# Values estimated by a neural network (not first-principles results)

* rhombohedral NaNbB₂O₆ (R3̄): ML-r2SCAN meta-GGA average electron effective mass 2.5 m_0